These calculated values have been blurred a little, so none is exact

Q: What does approximate HSE06 hybrid DFT give for Mg on Hf's site next to Sr on Hf's site in HfZrO4 [Pc] (an ordered alloy) (remark: the host may rearrange around Mg_Hf–Sr_Hf(-2))?
A: The binding energy (positive if they attract) (Mg_Hf(-2) + Sr_Hf(0) → Mg_Hf–Sr_Hf(-2)) is 1.19 eV.

Task: estimate the approximate HSE06 hybrid DFT result for the (As_N + C_N) complex in alpha-GaN.
Answer: binding energy (positive if they attract) (Fermi level at the conduction band's bottom) 0.31 eV

Task: estimate the approximate HSE06 hybrid DFT result for Ti on Hf's site next to Zr on Hf's site in HfO2 [Pca21].
Answer: binding energy (positive if they attract) (Fermi level at mid-gap) -0.11 eV

Task: estimate the approximate HSE06 hybrid DFT result for the (v_Si + Hᵢ) complex in diamond cubic Si [Fd3̄m, #227] (remark: the host may rearrange around v_Si(-2)).
Answer: binding energy (positive if they attract) (Fermi level at the conduction band's bottom) 1.35 eV

Task: estimate the approximate HSE06 hybrid DFT result for the (Hf_Al + Zn_Al) complex in sapphire (Al₂O₃).
Answer: binding energy (positive if they attract) (Fermi level at mid-gap) 0.94 eV

Task: estimate the approximate HSE06 hybrid DFT result for B on C's site next to Mg on Si's site in 4H-SiC [P63mc] (remark: B_C–Mg_Si can rearrange into a lower defect).
Answer: binding energy (positive if they attract) (B_C(-1) + Mg_Si(-2) → B_C–Mg_Si(-3)) -1.86 eV

Q: What does approximate HSE06 hybrid DFT give for Mg on Si's site next to P on Si's site in beta-Si3N4 [P63/m]?
A: The binding energy (positive if they attract) (Mg_Si(-2) + P_Si(-1) → Mg_Si–P_Si(-3)) is -0.86 eV.